These calculated values have been blurred a little, so none is exact.

For phosphorus incorporated in the film on the silicon site surrounded by 6 titanium and 1 silicon atoms (site 13) in sample 8 of silicon contacted with amorphous Ti0.50Si0.50, the approximate r2SCAN (Ansatz, on VASP's structure) shift of the electron barrier is about 0.04 eV.
Entry for the S-doped Rh Σ11(113) grain boundary (substitution at the loose site): approximate r2SCAN (Ansatz, relaxing) segregation energy per defect = -1.28 eV.
For the segregation energy from the bulk for B_Si at the a-Hf0.50Si0.50/Si contact (plane 4, site 2, 4 Si neighbours, sample 1), the approximate HSE06 with spin–orbit coupling value is -0.8 eV.
Method: approximate r²SCAN; property: segregation energy at the deepest site; structure: the Au impurity in Ru at T = 900 K; value: about -0.85 eV.
For reference, the approximate r²SCAN lowest energy found relative to the nearest pair (charge -4, 4.54 Å apart) for a hafnium monovacancy adjacent to a zirconium dopant on a hafnium site (V_Hf–Zr_Hf) in monoclinic HfO2 (No. 14) (remark: Zr_Hf–v_Hf(-4) may not be converged) is 0.0 eV.
With exchange and correlation described by approximate r2SCAN (VASP, relaxed), the segregation energy from the bulk for Al replacing Ge at site 6 of an amorphous Ti0.33(Si,Ge)0.67 film in contact with Si0.5Ge0.5 (sample 3, coordination: 3 Ti, 1 Ge, 2 Si) is -0.80 eV.
The short answer is that the approximate r2SCAN+rVV10 work of separation for the FeB-structured HfSi(210)/Al(111) interface is 2.2 J/m².
For vanadium migration by the interstitial mechanism in Si (Fd-3m, diamond-cubic, charge 0, unpaired electrons: 1) (remark: If the spin changes on the way, to 5 unpaired electrons, the barrier in r2SCAN could be as low as 1.18 eV; In HSE06 the form with 5 unpaired electrons is 0.09 eV lower, and its own barrier is 1.00 eV; If the spin changes on the way, to 3 unpaired electrons, the barrier in r2SCAN could be as low as 1.38 eV; If the spin changes on the way, to 3 unpaired electrons, the barrier in HSE06 could be as low as 1.12 eV), the approximate HSE migration barrier (in all three dimensions) is 1.37 eV.
Applied to a nitrogen monovacancy adjacent to a beryllium dopant on an aluminum site (V_N–Be_Al) in w-AlN, approximate HSE gives the binding energy (positive if they attract) (between neutral defects) as about 5.3 eV.
The approximate HSE data give the binding energy (positive if they attract) (between neutral defects) for a zinc dopant on a gallium site adjacent to an arsenic dopant on a nitrogen site (Zn_Ga–As_N) in wurtzite GaN (remark: As_N–Zn_Ga can rearrange into a lower defect) as about 0.7 eV.
For the metastable transition level above valence band (-2/-3) for an oxygen self-interstitial adjacent to a germanium dopant on an yttrium site (O_i–Ge_Y) in cubic Y2O3, the approximate r²SCAN value is 2.62 eV.
Next is the NbPd3/H-terminated diamond(110) contact (remark: this method failed its lab check), where approximate r2SCAN with HSE06 band edges puts the hole barrier at about 0.3 eV.
If you need the segregation energy (from the interior of In0.25Ga0.75N) for H as an interstitial at the interface of In0.25Ga0.75N on GaN(0001) (2.85×10¹⁴ per cm²), approximate r²SCAN gives -0.08 eV.
Result for B_Si at the a-Ti0.50Si0.50/Si contact (sample 23, plane 1, site 3, neighbours: 3 Ti, 3 Si), approximate HSE06 with spin–orbit coupling level, shift of the electron barrier: about 0.07 eV.
Note on the orthorhombic Ba2ZnAs2(110)/tetragonal AgLaOS(102) interface: conduction offset (film less substrate) with approximate r2SCAN+rVV10 with HSE06 band edges is 0.0 eV.
